Learned estimates of DFT results for materials that may not exist.

We ran ML-DFT-r2SCAN on Ni2RhIr [I-4m2] (remark: without LO-TO splitting) and found that its highest phonon wavenumber at q = 0 (without LO–TO splitting) is 240 1/cm. When the Be2La2O5/GaN interface is calculated with ML-r2SCAN with hybrid band edges (remark: a learned potential made the glass; this method failed a lab check), the CBO (Be2La2O5 minus GaN) is 1.91 eV. We ran ML-DD-RSH-CAM on interstitial hydrogen (H_i) in Ba2SnO3 [P-3] (remark: further charges may be stable) and found that its charge-state transition level (0/-1) referenced to the VBM is 2.73 eV. When a substitutional oxygen impurity at the fluorine site (OF) in BaSb2F12 [P-1] is calculated with ML-r2SCAN+rVV10 with HSE06 band edges (remark: further charges may be stable), the charge-state transition level (0/-1) referenced to the VBM is 4.27 eV. We ran ML-HSE06+SOC on In0.5Ga0.5P0.125Sb0.875/MgS0.25Se0.4375Te0.3125, coherently strained to (110)-oriented InAs (remark: this method failed a lab check) and found that its conduction-band edge of MgS0.25Se0.4375Te0.3125 above that of In0.5Ga0.5P0.125Sb0.875 is 0.47 eV. We ran ML-DFT-r2SCAN on largely disordered Tc3Zr on amorphous ZrO2 with 2 O/nm² between them (remark: a learned potential made the glass; this method failed a lab check) and found that its Φm,eff is 3.94 eV. When the (11-20) PbBAsO5 surface [P3_1] (from the bulk band edges) is calculated with ML-DFT-HSE06, the ionisation energy is 8.15 eV. When Pt(001) on LaAlO3(10−14) (rhombohedral perovskite structure) is calculated with ML-r2SCAN+rVV10 with HSE06 band edges, the φBn is 2.37 eV. When K5TaO5 [C2/c] is calculated with ML-DFT-HSE06, the predicted band-gap energy is 3.85 eV. When Cr3Te2P3Se6S4 [C2/m] is calculated with ML-r2SCAN+rVV10, the hole effective mass is 1.71 m₀. We ran ML-DFT-r2SCAN on CsAlAs2S5 [P1] and found that its hole effective mass is 2.61 m₀. We ran ML-r2SCAN+rVV10 with HSE06 band edges on the K2O(111)/GeSe(001) heterojunction and found that its valence-band edge of K2O above that of GeSe is 0.36 eV. We ran ML-DFT-HSE06 on Y3CoO6 [R-3] and found that its predicted band-gap energy is 4.25 eV. When K5InSe4 [Pmn21] is calculated with ML-r2SCAN+rVV10, the predicted band-gap energy is 2.23 eV. When the (001) surface of Mg3IrPd2 [P4/mmm] is calculated with ML-DFT-r2SCAN, the electron work function is 3.91 eV. When Mg(OH)Br [P6_3mc] is calculated with ML-r2SCAN+rVV10, the electron effective mass is 0.33 m₀. When Co2Si on AlGaN2(0001) is calculated with ML-r2SCAN with HSE06 band edges (remark: this method failed a lab check), the φBn is 1.80 eV. When glassy B11Co3Fe86 is calculated with ML-DFT-r2SCAN (remark: a learned potential made the glass; the modulus is about 15% above a fully relaxed glass's), the Young's modulus (Y) is 157 GPa. When the (11-22) Ag5SiS4 surface [P3m1] is calculated with ML-r2SCAN+rVV10, the surface energy σ is 0.49 J/m2. We ran ML-DFT-r2SCAN on Al2WN4 [P63/mmc] and found that its B0 is 220 GPa. We ran ML-r2SCAN+rVV10 on Ga2O3-GeO2-SnO2-SiO2 glass (31.6 mol% Ga2O3, 25 mol% SnO2 and 9.2 mol% SiO2, balance GeO2) (remark: a learned potential made the glass) and found that its energy of formation ΔEf is -1.92 eV atom⁻¹. When double-layer VPSe4 is calculated with ML-r2SCAN+rVV10 (remark: this method failed a lab check), the work of adhesion (Wad) is 0.268 J/m2. We ran ML-r2SCAN+rVV10 with HSE06 band edges on the single-layer Bi2Se3/Co(0001) interface (remark: this method failed a lab check) and found that its φBn is -0.80 eV. When Zr4Ni2N [Fd-3m] is calculated with ML-DFT-r2SCAN (remark: without LO-TO splitting), the highest phonon wavenumber at q = 0 (without LO–TO splitting) is 501 1/cm.